Estimates, from a fitted model

compound | ML-estimated volume resistivity [μΩ cm]
ZrTaNbCoAu4, 52
Ca3Ni7Pt, 38
VC0.6482Si0.2278 (space group Fm-3m), 67
Cu0.92Nd0.08Au, 15
TeAl2 (space group Fm-3m), 33
Co3Al, 19
Zr3N4Bi4 (space group I-42m), 120
GdAlAu, 80